Predictions of a model fitted to DFT (not calculations).

We ran ML-r2SCAN+rVV10 on K2SnS6H6 in R-3 and found that its bulk modulus is 16.2 GPa.

When ScZn12 on Si(001) is calculated with ML-r2SCAN with HSE06 band edges (remark: this method failed a lab check), the electron barrier is 0.28 eV.

When KPuO11N3 in C2/c is calculated with ML-r2SCAN+U, the bulk modulus is 14.0 GPa.

When the Si0.59375Ge0.40625/Si heterojunction, pseudomorphic on Ge(110) is calculated with ML-HSE06+SOC (remark: this method failed a lab check), the electron barrier from the first layer into the second is -0.25 eV.

When Ag2CdGeS4 in Pmn21 is calculated with ML-DFT (r2SCAN), the electronic permittivity by r2SCAN is 6.30.

We ran ML-DFT (r2SCAN) on TiNi2Ga on BAs(110) and found that its interface energy is 1.06 J/m².

When amorphous 53SiO2·36SrO·11TiO2 is calculated with ML-DFT (r2SCAN) (remark: a learned potential made the glass), the formation energy is -3.13 eV/atom.

We ran ML-DFT (r2SCAN) on La and Al on each other's sites in Al2LaGe2 in I4/mmm (charge: 0) and found that its energy to exchange two nearby atoms is 2.85 eV.

We ran ML-r2SCAN+rVV10 on Ti5NbSb2Rh3 in P-3m1 and found that its formation energy is -0.66 eV/atom.

When a (100)-oriented surface of Sn6AlBiO16 in Cm is calculated with ML-DFT (r2SCAN), the ionization potential is 7.61 eV.

When H at an interstitial site in NbI3 in P2_1/m is calculated with ML-r2SCAN+rVV10 with HSE06 band edges (remark: further charges may be stable), the transition level above valence band (0/-1) is 0.89 eV.

We ran ML-DFT (r2SCAN) on Y5Mg4Zr2Ga5 in C222 and found that its predicted band gap is 0.00 eV.